Surrogate-model predictions

At the ML-HSE06 level, the nearest-neighbour configuration of the H_i defect and interstitial N in polar orthorhombic HfO2 shows a binding energy when E_F lies at mid-gap of 0.75 eV.